crystal & space group & method & estimated band gap Eg [eV] \\
\hline
Al8Cu3Mo2Pd3 & I4mm, tetragonal & ML-DFT-r2SCAN & 0.00 \\
Sr2SiAgB2F17 & P21/c & ML-DFT-r2SCAN & 1.33 \\
Cs5K7Li3EuCl18 & Cmcm & ML-r2SCAN+rVV10 & 0.51 \\
HfTaCr8Si8 & P4/mbm, tetragonal & ML-DFT-r2SCAN & 0.00 \\
Na6Mn2ZnCl6F6 & P21, monoclinic & ML-r2SCAN+U+rVV10 & 3.95 \\
Sr2CuGa & R3m, rhombohedral & ML-DFT-r2SCAN & 0.00 \\
MgWO3 & C2/m, monoclinic & ML-DFT-r2SCAN & 0.82 \\
Hf2MnN & Immm, orthorhombic & ML-DFT-PBEsol & 0.00 \\
Ta4NbIr3 & Pmmm, orthorhombic & ML-revTPSS & 0.00 \\
In4As2Te3 & C2, monoclinic & ML-r2SCAN+rVV10 & 0.47 \\
Mg5TiInFeO10 & F-43m, cubic & ML-r2SCAN+U & 2.93 \\
Ge2Pd5 & I4/mmm & ML-DFT-r2SCAN & 0.00 \\
Sn5Ga6O12 & P-1 & ML-DFT-r2SCAN & 0.30 \\
Y2Mg2Ge & Immm, orthorhombic & ML-DFT-r2SCAN & 0.00 \\
Sr2O(CN2) & Ibam, orthorhombic & ML-DFT-r2SCAN & 3.68 \\
LaInNi2Si4 & Amm2, orthorhombic & ML-DFT-r2SCAN & 0.00 \\
Sr2Ni3PdSb4 & P-4m2, tetragonal & ML-DFT-r2SCAN & 0.00 \\
La3Nb16Zn2Ga6Si30 & Cmcm, orthorhombic & ML-DFT-r2SCAN & 0.00 \\
CaZr12Tc10Au & Pmma, orthorhombic & ML-DFT-r2SCAN & 0.00 \\
VAl28 & I-43m, cubic & ML-DFT-r2SCAN & 0.00 \\
Na2Te3O8 & P212121 & ML-DFT-r2SCAN & 3.10 \\
Nb6InSb & Cmmm, orthorhombic & ML-DFT-r2SCAN & 0.00 \\
Hf4ZrMo & C2/m & ML-DFT-r2SCAN & 0.00 \\
RbAgNpSe3 & Cmcm, orthorhombic & ML-r2SCAN+rVV10 & 0.84 \\
KGe2(AsO4)3 & R-3 & ML-DFT-r2SCAN & 3.61 \\
Ba2SrBi6Ta6O27 & Immm & ML-r2SCAN+U & 2.79 \\
La6Sn2Mo3Pt5W2 & R-3m & ML-DFT-r2SCAN & 0.00 \\
ordered Sc0.4In0.6Ge3N5 & Cc, monoclinic & ML-DFT-r2SCAN & 2.14 \\
La2Ru3Si & R-3m, rhombohedral & ML-DFT-r2SCAN & 0.00 \\
Y4CSb2 & I4/mmm, tetragonal & ML-r2SCAN+rVV10 & 0.00 \\
Sc3In4Bi3Sb4 & P4/m & ML-r2SCAN+rVV10 & 0.00 \\
Cd3BaTe2Cl4 & R-3m, rhombohedral & ML-r2SCAN+rVV10 & 1.90 \\